Estimated by a model fitted to DFT

{"compound": "monoclinic HfO2", "space_group": "P21/c", "system": "vacancy of Hf next to interstitial Co", "method": "ML-estimated HSE06", "remark": "shallow levels aren't counted", "transition level above valence band (-2/-3) [eV]": 4.09}
{"compound": "sapphire (Al2O3)", "system": "(Fe_{Al} + Na_{Al}) complex", "method": "ML-HSE06", "remark": "shallow levels aren't counted", "transition level above valence band (+2/+1) [eV]": 0.3}
{"compound": "α-GaN", "system": "complex of a substitutional silicon impurity at the gallium site and interstitial vanadium", "method": "estimated HSE06", "remark": "shallow levels aren't counted", "transition level above valence band (+2/+1) [eV]": 2.36}